crystal, symmetry, method, remark, highest zone-center phonon [cm-1]
LiNO3, R-3c, ML-r2SCAN, without LO-TO splitting, 1411
Ca2LaBSe5, Cmc21, ML-r2SCAN+rVV10, without LO-TO splitting, 688
KAgP2O6, C2/m, ML-r2SCAN, without LO-TO splitting, 1250
RhNb3(PO4)6, Cm, ML-r2SCAN, without LO-TO splitting, 1276